Estimates, from a fitted model

For each compound: ML-estimated band gap [electronvolts]; ML-estimated volume per atom [Å³]; ML-estimated formation enthalpy [eV/atom]
Pbcm Gd₅As₂S₉Cl₃, 2.54 23 -1.76
Pb₀.₇₈Pt₀.₂₂I₂, 1.65 39 -0.48
VSb(SeO₄)₂, 2.64 13.4 -1.42
Ba3W2N6, 1.86 17.9 -0.95
EuGa2Se3.76Te0.24, 2.15 27 -1.23
K0.04Rb1.96Ba3P4O14, 6.48 16.7 -2.96
Gd₂W₃O₁₂, 4.44 14.8 -2.73
Cd₉Ga₂C₄Cl₈, 2.46 22 -0.50
Si₂Ge₁.₈Zr₁.₂P₆O₂₅, 6.20 13.3 -2.68
Ga₄Ge₃S₁₂, 3.04 23 -0.72
Bi₂Te₂.₂Se₀.₈, 0.24 33 -0.19
Nb₀.₁₃Mo₀.₈₇O₃, 2.51 14.4 -2.03
CrAg(AsS3)2, 1.29 21 -0.34
KCeTe₂, 2.02 38 -1.66
KBi0.98As0.02Se2, 0.94 30 -0.77
LaBiS₃, 0.97 25 -1.38
P63mc Zn0.94Y0.06O, 3.27 12.3 -1.92
Ba₃DyTe₄Br, 2.00 37 -1.97
Zn0.45Fe0.55Se, 1.47 22 -0.59
Fm-3m Cs2NaBi0.08Sc0.92I6, 2.72 43 -1.58
Ga₃P₈Se₂₉H₉, 2.15 23 -0.25
Sr₂Nb₂Se₇, 1.01 26 -1.34
Bi₂Te₀.₉₃S₂.₀₇, 0.34 28 -0.27
SrYSeS₂, 2.37 26 -2.20